Surrogate-model predictions

[surrogate r2SCAN+rVV10] P-3m1 MgI2(01-11) on P21/c Ba3P14(010): work of separation = 0.32 J/m²
[surrogate r2SCAN+rVV10] W(110)/ZrSi(210) (FeB type) interface (remark: this method has passed no lab check, and failed one on pairs that react): work of separation = 4.05 J/m²
[surrogate r2SCAN+rVV10] film of PaAs(100) [Fm-3m] on AlGaAs2(001) [P-4m2] [zincblende (100)] (remark: this method failed a lab check: work of separation): work of separation = 1.63 J/m²
[surrogate r2SCAN+rVV10] Im-3m Cr(110) on Pnma SrSnO3(010) (remark: this method failed a lab check: work of separation): work of separation = 3.54 J/m²